Estimated by a model fitted to DFT

Calculations on a complex of N substituting for O and an interstitial Fe atom in m-HfO2 with estimated HSE06 yield an Eb (EF at midgap, > 0 is attractive) of 0.87 eV. With ML-predicted HSE06, we obtain for Mn on Al's site next to interstitial C in θ-Al2O3 (space group C2/m) an Eb (EF at the VBM, > 0 is attractive) of -1.8 eV. With ML-HSE06, we obtain for B on Si's site next to Fe on C's site in 4H-SiC (space group P63mc) an Eb ((B_Si–Fe_C)^{×} from B_Si′ + Fe_C^{•}, > 0 is attractive) of 2.06 eV. Calculations on a complex of Pd at a substitutional site and an interstitial Cu atom in diamond cubic Si with ML-estimated HSE06 (remark: shallow levels aren't counted) yield a (-1/0) thermodynamic transition level below the conduction band edge of 0.29 eV. With surrogate HSE06, we obtain for a complex of C substituting for O and Te substituting for O in baddeleyite (O2Zr) an Eb ((C_O–Te_O)^{••••••••} from C_O^{••••••} + Te_O^{••}, > 0 is attractive) of -0.56 eV.